These calculated values have been blurred a little, so none is exact

Within approximate HSE06, Ta_Hf–V_Hf pair in the -3 charge state in HfO2 (polar orthorhombic) is found to have an activation energy for migration (along [0 0 1]) of 2.39 eV.